Surrogate-model predictions

We ran ML-r2SCAN on diffusion of interstitial molybdenum in Al<sub>2</sub>O<sub>3</sub> (alumina) [C2/m, no. 12] (θ-phase, singly positive) and found that its migration barrier is 0.61 eV.
We ran ML-r2SCAN on Ca migration by the vacancy mechanism in ZrO2 [P21/c] (monoclinic, on Zr's site, paired with a vacancy of Zr, charge -6) and found that its migration barrier is 2.5 eV.
We ran ML-predicted HSE06 on Mo migration by the interstitial mechanism in LaAlO3 [R-3c] (rhombohedral, charge +1) and found that its migration barrier is 1.92 eV.
When Zr migration by the interstitial mechanism in AlAs [F-43m] (zinc-blende, charge +2) is calculated with ML-predicted r2SCAN, the migration barrier is 1.82 eV.
We ran ML-predicted r2SCAN on Pd migration by the interstitial mechanism in Cu2O [Pn-3m] (cuprite, charge +1) and found that its migration barrier is 0.32 eV.
We ran estimated HSE06 on diffusion of interstitial silicon in GaN (gallium nitride) (net charge 0) and found that its migration barrier is 1.16 eV.
When diffusion of interstitial manganese in Ge (germanium) (net charge 0) is calculated with ML-r2SCAN, the migration barrier is 0.32 eV.
We ran ML-predicted r2SCAN on Re migration by the vacancy mechanism in ZnTe [F-43m] (zinc-blende, on Zn's site, paired with a vacancy of Zn, charge -2) and found that its migration barrier is 1.58 eV.
We ran surrogate r2SCAN on diffusion of interstitial indium in BeO (beryllium oxide) [P6<sub>3</sub>mc, no. 186] (wurtzite, singly positive) and found that its migration barrier is 0.99 eV.
We ran ML-estimated r2SCAN on diffusion of interstitial beryllium in CaF<sub>2</sub> (calcium fluoride) [Fm-3m, no. 225] (fluorite-type, doubly positive) and found that its migration barrier is 0.96 eV.
When Ti migration by the interstitial mechanism in In2O3 [Ia-3] (bixbyite, charge +2) is calculated with estimated r2SCAN, the migration barrier is 1.53 eV.
When diffusion of interstitial barium in SiO<sub>2</sub> (silica) [P3<sub>2</sub>21, no. 154] (α-quartz, doubly positive) is calculated with ML-estimated r2SCAN, the migration barrier is 0.37 eV.
When diffusion of interstitial gallium in C (carbon) [Fd-3m, no. 227] (diamond-cubic, triply positive) is calculated with estimated r2SCAN, the migration barrier is 2.23 eV.
We ran surrogate HSE06 on diffusion of interstitial chromium in BN (boron nitride) [P6<sub>3</sub>/mmc, no. 194] (hexagonal, triply positive) and found that its migration barrier is 0.79 eV.
We ran ML-estimated HSE06 on diffusion of interstitial hydrogen in BAs (boron arsenide) [F-43m, no. 216] (zinc-blende, singly negative) and found that its migration barrier is 0.98 eV.
When diffusion of interstitial tellurium in GeO<sub>2</sub> (germanium dioxide) [P4<sub>2</sub>/mnm, no. 136] (rutile, net charge +6) is calculated with ML-estimated r2SCAN, the migration barrier is 2.3 eV.